Properties predicted by machine learning for materials that may not exist.

Calculations on the neutral Mg vacancy in Mg2V3O8 (C2/m) (in the magnesium-rich limit) with ML-r2SCAN+U yield a defect formation energy of 5.50 eV.
Calculations on the LaPO4(010)–In(101) interface with ML-r2SCAN+rVV10 with HSE06 band edges yield an electron barrier of 3.16 eV.